Surrogate-model predictions

| Crystal | Method | Work of separation [J/m²] |
|---|---|---|
| tetragonal barium orthostannate (001)/cubic germanium(110) | estimated r²SCAN+rVV10 | 0.63 |
| tetragonal CoPt(001)/cementite-type Cr3C(010) | estimated r²SCAN+rVV10 | 6.03 |